compound; method; electron barrier [eV]
Ni (001) on top of Mg₂SiO₄ (100); ML-r²SCAN+rVV10 with HSE06 band edges; 3.33
Al₃Sc (111) on top of MgO (110); ML-r²SCAN+rVV10 with HSE06 band edges; 2.37